ML-r²SCAN gives Al3FeIn2Sc3 (P-3m1) a resistivity times mean free path along worst axis of 34.5 ×10⁻¹⁶ Ω m².
ML-r2SCAN+rVV10 gives MnGa(101)/bcc W(110), lattice match 2 a shortest distance across of 2.60 Å.
ML-r2SCAN+rVV10 and r2SCAN predicts that HfMo2O8 (P-3m1) has a hole Frohlich coupling of 5.1.
ML-r²SCAN predicts that YHfSbS6 (P-31c) has a distance to the next conduction band of 0.12 eV.
ML-r2SCAN + SOC gives Br4Cl4O2Re4Si (P3121) a conduction spin splitting coefficient α of 0.0833 eV Å.
ML-r2SCAN+U+rVV10 predicts that Ag2Br9K3Ni (P-1) has a states at Fermi level of 0.178 per eV per atom.
ML-r2SCAN+U gives Sr6AlMn(GaO3)6 (P-1) a Debye temperature of the mean phonon frequency of 642 K.
ML-r²SCAN predicts that Mg2Ge (P4/nmm) has a sunlight absorbed by an opaque piece of 48.9 %.
ML-r²SCAN predicts that RhSiZr2 (F-43m) has an interband ε2 (1.25 eV) of 22.3.
ML-r2SCAN+rVV10 predicts that tetragonal MoO2(001)/β-W(100) has a contact potential of -0.65 eV.
ML-DD-RSH-CAM gives a titanium monovacancy in BaCaO4Ti (P21/m) (remark: further charges may be stable) a transition level below conduction band (+1/0) of 4.45 eV.
ML-r²SCAN gives Cr10Ga6Pt9Ta5 (Cmmm) a permittivity at 633 nm (ε1) of 9.8.
ML-r²SCAN gives In7Pt3 (C2/m) an interband ε2 (1.5 eV) of 31.6.
ML-r²SCAN gives YBeSbPd2 (Pc) a transverse sound speed of 2.11 km/s.
ML-r2SCAN+U predicts that Ca2CrO6Sb (P2/m) has an elastic constant (C12) of 117 GPa.
ML-r2SCAN shifted to the HSE06 gap predicts that Ag2F8NaSb (I422) has a refractive index at 589 nm (across c) of 1.56.